A fitted model's guesses:

| compound | symmetry | case | functional | isotopically pure lattice thermal conductivity [W/(m K)] |
|---|---|---|---|---|
| monoclinic Ni3(VO4)2 | No. 14 | at a temperature of 300 K | ML-r2SCAN+U | 10 |